Estimated by a model fitted to DFT

When vacancy-assisted diffusion of substitutional sulfur on oxygen sites in wurtzite BeO (P6_3mc, no. 186) (doubly positive) is calculated with ML-HSE06, the migration barrier is 2.67 eV. We ran ML-r2SCAN on interstitial antimony diffusion in bulk 2H-WS2 (P6_3/mmc, no. 194) (net charge 0) and found that its migration barrier is 1.08 eV. We ran estimated HSE06 on interstitial iodine diffusion in bulk 2H-MoS2 (P6_3/mmc, no. 194) (singly positive) and found that its migration barrier is 0.7 eV. We ran estimated r2SCAN on interstitial calcium diffusion in rhombohedral TaLiO3 (R3c, no. 161) (doubly positive) and found that its migration barrier is 2.06 eV.